Estimates for ideal, clean interfaces

surrogate r2SCAN+rVV10 gives Cmcm NiB(111) on top of Fddd TiSi2(111) an ideal work of separation of 2.3 J/m². surrogate r2SCAN+rVV10 predicts that I4/mmm MoSi2(101) on top of P-1 HfZrO4(001) [baddeleyite (001)] (remark: this method failed a lab check: work of separation) has an ideal work of separation of 1.4 J/m². surrogate r2SCAN+rVV10 predicts that CuAu(101) on Na2O(111) (remark: this method failed a lab check: a work of adhesion's change between two substrates) has an ideal work of separation of 0.6 J/m². surrogate r2SCAN+rVV10 gives Fm-3m HfC(100) on top of R-3c TeO3(11-20) (remark: this method failed a lab check: work of separation) an ideal work of separation of 3.5 J/m². surrogate r2SCAN+rVV10 gives Cmcm Sr3Sn2O7(100) on P-42m AgIn5Se8(001) an ideal work of separation of 0.6 J/m². surrogate r2SCAN+rVV10 gives Fd-3m Ti2C(100) on P-4m2 AlInAs2(001) [zincblende (100)] (remark: this method failed a lab check: work of separation) an ideal work of separation of 2.2 J/m². surrogate r2SCAN+rVV10 gives Pm-3n Mo3Si(100) on top of Pnna GeAsSe(001) (remark: this method failed a lab check: work of separation) an ideal work of separation of 2.1 J/m². surrogate r2SCAN+rVV10 gives Cu(111) on Re-ended ReB2(0001) (remark: this method has passed no lab check, and failed one on pairs that react) an ideal work of separation of 4.1 J/m². surrogate r2SCAN+rVV10 predicts that Mg(0001) on S-ended Ti2SC(0001) (remark: this method has passed no lab check, and failed one on pairs that react) has an ideal work of separation of 1.9 J/m². surrogate r2SCAN+rVV10 gives Pm-3m HoMg(100) on top of P63/mmc Tm(10-10) an ideal work of separation of 2.1 J/m². surrogate r2SCAN+rVV10 predicts that Pnma LaYO3(001) on top of Imma Zn2SnO4(010) [spinel (110)] has an ideal work of separation of 2.3 J/m². surrogate r2SCAN+rVV10 predicts that P4/mmm CoPt(101) on top of P-1 In4Sn3O12(001) (remark: this method failed a lab check: work of separation) has an ideal work of separation of 1.7 J/m². surrogate r2SCAN+rVV10 gives Pm-3m CoGa(110) on P63/mmc MoSe2(0001) (remark: this method failed a lab check: work of separation) an ideal work of separation of 0.8 J/m². surrogate r2SCAN+rVV10 gives I-4 Ni3P(110) on top of Pm-3m LaPb3(111) an ideal work of separation of 1.9 J/m². surrogate r2SCAN+rVV10 predicts that Pm-3n Mo3Ga(110) on I4/mmm In(110) has an ideal work of separation of 3 J/m². surrogate r2SCAN+rVV10 gives Cmcm AgCuS(110) on top of F-43m GaAs(110) an ideal work of separation of 0.6 J/m². surrogate r2SCAN+rVV10 predicts that P63/mmc Mg(0001) on top of Pm-3m Cu3Au(100) has an ideal work of separation of 2.6 J/m². surrogate r2SCAN+rVV10 gives Cmcm Fe3Al2Si4(001) on Immm Na2PtO2(011) (remark: this method failed a lab check: work of separation) an ideal work of separation of 1.2 J/m². surrogate r2SCAN+rVV10 gives P6/mmm MgB2(10-11) on top of Pm-3m TbZn(110) an ideal work of separation of 2.4 J/m². surrogate r2SCAN+rVV10 predicts that I41md NbAs(101) on top of Fm-3m TiN(100) has an ideal work of separation of 1.5 J/m². surrogate r2SCAN+rVV10 predicts that Fm-3m NdTe(100) on top of P63mc BeO(11-20) (remark: this method failed a lab check: work of separation) has an ideal work of separation of 0.7 J/m². surrogate r2SCAN+rVV10 predicts that Cu(111) on GaN(10−10) (remark: this method failed its lab check) has an ideal work of separation of 2 J/m². surrogate r2SCAN+rVV10 predicts that P63/mmc Be(10-11) on Pm-3n Mo3Ge(100) has an ideal work of separation of 3.8 J/m². surrogate r2SCAN+rVV10 predicts that Cmce Ga(100) on top of P4/mmm FePt(101) has an ideal work of separation of 3.1 J/m².